According to ML-r²SCAN+rVV10, Ni3Si (100)/Ta2B (211) has a shortest interatomic distance across the interface of 2.00 Å.